## melt-quenched amorphous Ge8Se85Te7
ML-r2SCAN+rVV10 results
remark: a learned potential made the glass
formation energy: 0.03 eV/atom

## amorphous B47Si53
ML-r2SCAN meta-GGA results
remark: a learned potential made the glass
formation energy: 0.21 eV/atom

## amorphous Si87Pd13 oxynitride with 45% N
ML-r2SCAN+rVV10 results
remark: a learned potential made the glass
formation energy: -1.86 eV/atom

## amorphous Hf40Nb31Y29 oxide
ML-r2SCAN+rVV10 results
remark: a learned potential made the glass
formation energy: -3.51 eV/atom

## amorphous Ta78Nb22 oxide
ML-r2SCAN+rVV10 results
remark: a learned potential made the glass
formation energy: -2.99 eV/atom

## amorphous Zr75Hf14Ta11 oxide
ML-r2SCAN+rVV10 results
remark: a learned potential made the glass
formation energy: -3.60 eV/atom

## melt-quenched amorphous 37.9In2O3-38.6SnO2-23.4MgO (mol%)
ML-r2SCAN+rVV10 results
remark: a learned potential made the glass
formation energy: -1.93 eV/atom

## melt-quenched amorphous Si34B44N22 (2.604 g/cm3)
ML-r2SCAN+rVV10 results
remark: a learned potential made the glass
formation energy: -0.18 eV/atom

## amorphous Si32Ag15Se53
ML-r2SCAN+rVV10 results
remark: a learned potential made the glass
formation energy: -0.22 eV/atom

## melt-quenched amorphous Sn33Sb6Te61
ML-r2SCAN+rVV10 results
remark: a learned potential made the glass
formation energy: -0.06 eV/atom

## melt-quenched amorphous 86.4SiO2-9.7Bi2O3-4B2O3 (mol%)
ML-r2SCAN+rVV10 results
remark: a learned potential made the glass
formation energy: -2.71 eV/atom

## melt-quenched amorphous C93H7 (2.476 g/cm3)
ML-r2SCAN+rVV10 results
remark: a learned potential made the glass
formation energy: 0.55 eV/atom

## melt-quenched amorphous Ge28In21Te51
ML-r2SCAN+rVV10 results
remark: a learned potential made the glass
formation energy: -0.10 eV/atom

## melt-quenched amorphous Ge16Sb7Te66Se11
ML-r2SCAN+rVV10 results
remark: a learned potential made the glass
formation energy: 0.03 eV/atom

## amorphous Ge2Se98
ML-r2SCAN+rVV10 results
remark: a learned potential made the glass
formation energy: 0.08 eV/atom

## melt-quenched amorphous 69.4HfO2-28.6CaO-2Lu2O3 (mol%)
ML-r2SCAN+rVV10 results
remark: a learned potential made the glass
formation energy: -3.65 eV/atom